Rough figures, taken from calculations and perturbed at random

{"compound": "monoclinic HfO2", "space_group": "P21/c", "system": "Ca on Hf's site next to W on Hf's site", "method": "approximate HSE06", "complex binding energy (energy cost of separating the pair) for (Ca_Hf-W_Hf)^× from Ca_Hf′′ + W_Hf^•• [eV]": 1.02}
{"compound": "monoclinic gallium sesquioxide", "system": "S_O–Li_Ga complex", "method": "approximate HSE06", "complex binding energy (energy cost of separating the pair) for (Li_Ga-S_O)′′ from Li_Ga′′ + S_O^× [eV]": 0.36}